Estimated by a model fitted to DFT

cubic MgAu(111) on a cubic SrTl(110) substrate / surrogate r2SCAN+rVV10 / W_sep: 1.72 J/m²
tetragonal Ta3B2(111) on a hexagonal SrPd5(10-10) substrate / surrogate r2SCAN+rVV10 / W_sep: 5.03 J/m²
hexagonal TiSe(10-10) on a tetragonal ScVO4(101) substrate / surrogate r2SCAN+rVV10 (remark: this method failed a lab check: work of separation) / W_sep: 0.63 J/m²
Fm-3m Ag(100) on Pm-3m SrHg(111) / surrogate r2SCAN+rVV10 / W_sep: 1.58 J/m²
cubic Nb3Sn(100) on a cubic BaMoO3(110) substrate / surrogate r2SCAN+rVV10 / W_sep: 2.12 J/m²
P-31c Ti3O(0001) on Im-3m W(110) / surrogate r2SCAN+rVV10 / W_sep: 5.94 J/m²
cubic Laves phase YRh2(111) on an orthorhombic Fe3C(110) substrate / surrogate r2SCAN+rVV10 / W_sep: 3.12 J/m²
tetragonal Hf2Ge(112) on a grossite CaAl4O7(100) substrate / surrogate r2SCAN+rVV10 (remark: this method failed a lab check: work of separation) / W_sep: 1.63 J/m²
rhombohedral Pt3Te4(0001) on a trigonal Ta2C(0001) substrate / surrogate r2SCAN+rVV10 / W_sep: 2.27 J/m²
C2/m CoGe(110) on P42/mnm TaO2(110) / surrogate r2SCAN+rVV10 / W_sep: 1.73 J/m²
tetragonal Ba2ZnN2(101) on a hexagonal CaIn2P2(0001) substrate / surrogate r2SCAN+rVV10 / W_sep: 1.02 J/m²
rhombohedral Ni3C(01-12) on a cubic TiW(111) [bcc (111)] substrate / surrogate r2SCAN+rVV10 / W_sep: 5.57 J/m²
Pm-3m HfRu(100) on P4/nmm LaOF(001) / surrogate r2SCAN+rVV10 (remark: this method failed a lab check: work of separation) / W_sep: 1.61 J/m²
hexagonal Tc(10-11) on a fcc Cu(100) substrate / surrogate r2SCAN+rVV10 / W_sep: 4.28 J/m²
pyrite-type PdSb2(100) on a trigonal TiSe2(0001) substrate / surrogate r2SCAN+rVV10 / W_sep: 0.39 J/m²
hexagonal Ru(0001) on a monoclinic SrBi2O4(100) substrate / surrogate r2SCAN+rVV10 (remark: this method failed a lab check: work of separation) / W_sep: 1.08 J/m²
VN(001)–La(111) interface / surrogate r2SCAN+rVV10 (remark: this method has passed no lab check, and failed one on pairs that react) / W_sep: 2.16 J/m²
hexagonal TaB2(0001) on an orthorhombic Ru5Si3(010) substrate / surrogate r2SCAN+rVV10 / W_sep: 5.53 J/m²
Cmcm TiSi2(021) on I4/mcm Nb5Si3(110) / surrogate r2SCAN+rVV10 / W_sep: 3.76 J/m²
tetragonal Hf2Si(211) on a body-centered cubic V(110) substrate / surrogate r2SCAN+rVV10 / W_sep: 4.27 J/m²
CaF2-type NiSi2(110) on a rhombohedral CuRhO2(10-14) substrate / surrogate r2SCAN+rVV10 (remark: this method failed a lab check: work of separation) / W_sep: 2.85 J/m²
P4/mmm MnPd(001) on Fm-3m TiN(100) / surrogate r2SCAN+rVV10 / W_sep: 2.35 J/m²
413 MAX phase AlTi4N3(0001) on a hexagonal YGa2(10-11) substrate / surrogate r2SCAN+rVV10 / W_sep: 3.34 J/m²
tetragonal InPS4(100) on a rock-salt NiO(100) substrate / surrogate r2SCAN+rVV10 / W_sep: 0.61 J/m²